Na9Sb10Os6Pd5 (space group Ama2) by ML-r2SCAN => imaginary part of the dielectric constant due to interband transitions at 0.5 eV 32.0